Estimates for ideal, clean interfaces

Calculations on the yttrium fluoride (010) (β-YF3 type)/iridium(111) interface with ML-estimated r2SCAN+rVV10 (remark: this method failed a lab check: a work of adhesion's change between two substrates) yield a work of separation of 0.4 J/m².